Estimates, from a fitted model

For each compound: ML-estimated bandgap [eV]; ML-estimated highest optical mode frequency [wavenumbers]
KHgBr3 3.10, 200
KCsBi8S13 1.07, 310
Ga0.91In0.09N 2.94, 710
Bi0.55Nd0.45VO4 2.60, 890
Sr0.15Ca2.85B2N4 3.80, 1800
P2PtS6 1.65, 550
Sn0.68Nb0.32Bi2Se4 0.48, 210
Pr4Ti(SeO)4 0.42, 550